A fitted model's guesses for possibly hypothetical materials (not simulated directly)

Formula & Space group & Functional & Remark & Estimated E_gap [eV] \\
\hline
monoclinic AgNb2O7V & P21/c, No. 14 & ML-HSE06 & - & 2.34 \\
Ca2Ho2Se5 & P-3m1 & ML-DD-r²SCANH with spin-orbit coupling & 4f levels left out & 2.91 \\
orthorhombic Ni3P2 & Pnma, No. 62 & ML-HSE06 & - & 0.00 \\
tetragonal ordered Zr0.5Ti0.5GeO4 & I41/amd, No. 141 & ML-HSE06 & - & 4.55 \\
Mn3Cr12CuAg2Se24 & P3m1 & ML-HSE06 & - & 0.00 \\
monoclinic Cl4Sn & P21/c, No. 14 & ML-HSE06 & - & 4.77 \\
monoclinic O3S3Te3Y2 & P2, No. 3 & ML-HSE06 with spin-orbit coupling & - & 0.20 \\
orthorhombic BiCa4NSe & Cmcm, No. 63 & ML-HSE06 & - & 1.27 \\
rhombohedral CoInLa2O6 & R-3, No. 148 & ML-HSE06 & - & 3.84 \\
monoclinic Ag2Sr3Te4 & C2/m, No. 12 & ML-HSE06 & - & 1.91 \\
CsKAl6O4N4 & P-421m & ML-HSE06 & - & 4.23 \\
hexagonal BaS12Sb2TeTl4 & P63/m, No. 176 & ML-HSE06 & - & 1.61 \\